{"formula": "monoclinic C6H6CaCl2N2O", "sg": "Pc, no. 7", "xc": "ML-r2SCAN+rVV10", "energy of formation [eV per atom]": -0.6}